Output of a DFT surrogate for possibly hypothetical materials:

| crystal | functional | remark | barrier height for holes going from the film to the substrate [eV] |
|---|---|---|---|
| Ia-3 Y2O3(110) deposited on P4_2/mnm MgTa2O6(100) | ML-r²SCAN+rVV10 with HSE06 band edges | - | 0.43 |
| R-3 MgPdF6(0001) deposited on Fd-3m Si(111) | ML-r²SCAN+rVV10 with HSE06 band edges | - | -3.00 |
| Fddd Ag2SO4(111) on P2/c LuTaO4(010) | ML-r²SCAN+rVV10 with HSE06 band edges | - | 1.70 |
| I4/m Ba2CaWO6(110) deposited on P2_13 RuSi(110) | ML-r²SCAN+rVV10 with HSE06 band edges | - | -3.29 |
| Pbca HfO2(010) deposited on P-3m1 SrMg2As2(0001) | ML-r²SCAN+rVV10 with HSE06 band edges | - | -3.80 |
| P212121 BaGeO3(001) on Fm-3m BaF2(111) | ML-r²SCAN+rVV10 with HSE06 band edges | - | 2.13 |
| P-3m1 Nd2O2S(01-11) deposited on I4/mmm K2UO4(001) | ML-r²SCAN+rVV10 with HSE06 band edges | 4f levels left out | 0.90 |
| I-42d CdSnP2(110) on I41/amd TiO2(101) | ML-r²SCAN+rVV10 with HSE06 band edges | - | 2.78 |